Machine-learning estimates, not calculations

{"compound": "cubic AlP(110) deposited on cubic FeS2(100)", "method": "ML-r2SCAN+rVV10", "W_sep [J/m^2]": 1.17}
{"compound": "tetragonal SnF4(001) deposited on trigonal La2O2S(01-11)", "method": "ML-r2SCAN+rVV10", "W_sep [J/m^2]": 0.52}
{"compound": "film of CuAu(101) on Ca-terminated orthorhombic perovskite-structured CaTiO3(010)", "method": "ML-r2SCAN+rVV10", "remark": "this method failed a lab check: a work of adhesion's change between two substrates", "W_sep [J/m^2]": 0.91}
{"compound": "film of Bi(0001) on rhenium trioxide-structured ReO3(110)", "method": "ML-r2SCAN+rVV10", "remark": "this method has passed no lab check, and failed one on pairs that react", "W_sep [J/m^2]": 0.4}
{"compound": "hexagonal Hf(0001) deposited on orthorhombic CaAg(010)", "method": "ML-r2SCAN+rVV10", "W_sep [J/m^2]": 1.95}
{"compound": "cubic AcH2(110) deposited on tetragonal AgGaSe2(101)", "method": "ML-r2SCAN+rVV10", "remark": "this method failed a lab check: work of separation", "W_sep [J/m^2]": 1.48}
{"compound": "TiSi2(010) [Cmcm] deposited on cubic SrHg(100)", "method": "ML-r2SCAN+rVV10", "W_sep [J/m^2]": 1.9}
{"compound": "L12 VRh3(110) deposited on cubic Fe(110)", "method": "ML-r2SCAN+rVV10", "W_sep [J/m^2]": 4.76}
{"compound": "R-3c Zr3O(10-11) on C2/m Al2O3(100)", "method": "ML-r2SCAN+rVV10", "remark": "this method failed a lab check: work of separation", "W_sep [J/m^2]": 1.23}
{"compound": "I4/mmm ZrH2(101) on Cmcm CaSO4(001)", "method": "ML-r2SCAN+rVV10", "remark": "this method failed a lab check: work of separation", "W_sep [J/m^2]": 0.44}
{"compound": "hexagonal TiB2(10-11) deposited on cubic BaO(100)", "method": "ML-r2SCAN+rVV10", "remark": "this method failed a lab check: work of separation", "W_sep [J/m^2]": 1.15}
{"compound": "I4/mmm Na2HgO2(001) on Pna21 MgSiN2(100)", "method": "ML-r2SCAN+rVV10", "W_sep [J/m^2]": 1.05}
{"compound": "cubic Mo3Si(100) deposited on tetragonal Fe2B(101)", "method": "ML-r2SCAN+rVV10", "W_sep [J/m^2]": 4.06}
{"compound": "rock-salt NdTe(100) deposited on orthorhombic Co2Si(001)", "method": "ML-r2SCAN+rVV10", "W_sep [J/m^2]": 2.12}
{"compound": "orthorhombic YGe(010) deposited on monoclinic TiO(20-1)", "method": "ML-r2SCAN+rVV10", "W_sep [J/m^2]": 2.43}
{"compound": "cubic Co2MnSi(110) deposited on hexagonal ZnO(11-20)", "method": "ML-r2SCAN+rVV10", "remark": "this method failed a lab check: work of separation", "W_sep [J/m^2]": 1.58}